Estimates, from a fitted model

compound | ML-estimated bulk modulus [GPa]
Ba$_{5}$Mn$_{2}$Se$_{6}$S | 43.6
Y2SrAl2O7 | 176
HfGeSe$_{4}$ | 40.4
LiCaPMo$_{0.1}$C$_{1.9}$O$_{6}$ | 48.0
ErTa$_{0.97}$V$_{0.03}$O$_{4}$ | 176
Pr0.42Ca0.58MnO3 | 167
Ca2As | 48.7
Ba$_{2}$CrS$_{5}$ | 38.9